* Pt3Te4(0001)/Zr3GeO8(001) contact: ML-r²SCAN+rVV10 with HSE06 band edges (remark: this method failed a lab check) Schottky barrier height for electrons 1.92 eV
* film of VZn on amorphous Al2O3, interfacial oxygen 2 nm⁻²: ML-r²SCAN (remark: a learned potential made the glass) work per unit area to separate the interface without relaxation 1.75 J m-2
* ordered Mg0.5Zn0.5S (space group P-4m2): ML-r²SCAN+rVV10 (remark: without LO-TO splitting) highest Γ-point phonon frequency 361 cm-1
* Po5K2(CO3)(SO4)3(OH)6 (space group Pmn21): ML-r²SCAN+rVV10 estimated bandgap energy 3.60 eV
* trimagnesium dibismuthide (space group P-3m1): ML-r²SCAN and r²SCAN+rVV10 ε_∞ 15.2
* AlGe4C4N (space group Pmc21): ML-r²SCAN modulus of elasticity in shear 153 GPa
* Zr2HfO6 (space group Pmn21): ML-r²SCAN, quasi-harmonic to first order mean linear thermal expansion coefficient at 300 K from r2SCAN 6.5 ppm/°C
* Ga0.375Al0.625Sb/In0.1875Al0.625Ga0.1875As0.4375Sb0.5625 heterostructure, (110) orientation, at the in-plane lattice constant of GaSb: ML-HSE06 + spin-orbit coupling (remark: this method failed a lab check) VBO (Al0.625Ga0.375Sb relative to In0.1875Al0.625Ga0.1875As0.4375Sb0.5625) 0.22 eV
* amorphous silicon-tellurium-selenium (65 at.% Si, 23 at.% Te and 12 at.% Se): ML-r²SCAN with HSE06's shift (remark: a learned potential made the glass; this method failed a lab check) estimated Tauc gap 1.21 eV
* Li2BaSn2Te4 (space group R-3m): ML-r²SCAN estimated bandgap energy 1.47 eV
* bromine in copper at 700 K: ML-r²SCAN Gibbs energy of GB segregation -1.12 eV
* CsGa3Te8Cl12 (space group P1): ML-GW (G₀W₀@HSE06) estimated bandgap energy 2.52 eV